Formula & Space group & Case & Functional & Result \\
\hline
Sc4MgCo & #216 & - & ML-r2SCAN & interband ε2 (0.75 eV) 48 \\
WMo3Se2S6 & #187 & - & ML-r2SCAN+rVV10 and r2SCAN & total infrared intensity 150 km/mol \\
NaTiO(AsO4) & Pnma & at 300 K & ML-r2SCAN & isochoric heat capacity 2.5 MJ/(m³ K) \\
SrZr3Ru & #11 & - & ML-r2SCAN & reflectance (450 nm) 51 % \\
Hf6Pd7Ni16 & #225 & - & ML-r2SCAN & universal anisotropy index 0.05 \\
SnAlSb2 & I-42d & - & ML-r2SCAN+rVV10 & width of hyperbolic range 0.01 eV \\
Sc5Mg4Al & #123 & - & ML-r2SCAN & least unscreened plasma energy over polarisations 2.7 eV \\
SmAlFe2SnB & #12 & - & ML-r2SCAN & rms Fermi velocity 2.4 ×10⁵ m/s \\
CsKNa2Ag4I8 & #2 & - & ML-r2SCAN+rVV10 & hole mass (along c) 2.0 m_e \\
Ba2AlNbO6 & #87 & - & ML-r2SCAN and HSE06 & refractive index 2.1 \\
Rb3Al2CrSe6 & #12 & - & ML-r2SCAN with spin–orbit coupling & valence spin splitting 0.0 meV \\
Ir(HSO3)(SO3) & #36 & - & ML-r2SCAN+rVV10 and r2SCAN & hole Frohlich coupling 3 \\